Machine-learning estimates, not calculations

{"formula": "4H-SiC", "case": "F at a C site next to Zn on the C site", "xc": "ML-HSE06", "remark": "shallow levels aren't counted", "+1/0 thermodynamic level (from VBM) [eV]": 1.8}
{"formula": "cubic diamond (C)", "case": "nearest-neighbor pair of an extra, interstitial lithium atom and iron on the carbon site", "xc": "estimated HSE06", "fixed-charge binding energy for Fe_C(0) + Li_i(+1) → Fe_C–Li_i(+1) [eV]": 1.53}
{"formula": "wurtzite AlN", "case": "complex of a Cr interstitial and a Li interstitial", "xc": "surrogate HSE06", "binding energy evaluated at mid-gap [eV]": -0.28}
{"formula": "α-Ge", "case": "indium in place of one germanium atom paired with a chromium atom at an interstitial site", "xc": "ML-HSE06", "pair binding energy (In_Ge(-1) + Cr_i(+1) → In_Ge–Cr_i(0)) [eV]": 0.52}